Predictions of a model fitted to DFT for known or invented materials:

Compound  Space group  Case  Functional  Remark  Midgap formation energy [eV]
Y2ZnSe4  No. 62  Zn-site Ni (NiZn), at the chemical potential limit most favorable to the defect  ML-r2SCAN with HSE06 band edges  further charges may be stable  0.4